amorphous H27Al46Ni20Si7 at 2.261 g/cm³ by ML-r²SCAN+rVV10 (remark: a learned potential made the glass; the potential biases the coordination) → average CN 5.8